BAlO3 (#62)
functional: ML-HSE06, on the structure from r²SCAN
ε∞: 2.95

tetragonal Mo2N (001)/cubic SrF2 (111) interface
functional: ML-r²SCAN+rVV10 with HSE06 band edges
remark: this method failed a lab check
n-SBH: 2.10 eV

AuAl2 (111)/1L SnO junction
functional: ML-r²SCAN+rVV10
unrelaxed work of adhesion: 0.81 J/m2

BiAlSb2 (I-42d, #122), aluminum antisite on the bismuth site, in the growth regime where the defect forms most readily
functional: ML-r²SCAN+rVV10 with HSE06 band edges
remark: further charges may be stable
energy of defect formation with the Fermi level at the gap centre: 0.54 eV

amorphous germanium-antimony-selenium (58 at.% Ge, 12 at.% Sb and 30 at.% Se)
functional: ML-DFT (r2SCAN)
remark: a learned potential made the glass
ε(0): 24.1

P63/mmc Nb4AlC3(0001) on P3121 GaPO4(0001)
functional: ML-r²SCAN+rVV10 with HSE06 band edges
remark: this method failed a lab check
n-SBH: 1.64 eV

Mn3Cu5N (P-6m2)
functional: ML-DFT (r2SCAN)
G: 58 GPa

Ta (110)/orthorhombic perovskite-structured CaSnO3 (001)
functional: ML-r²SCAN+rVV10 with HSE06 band edges
n-SBH: 0.15 eV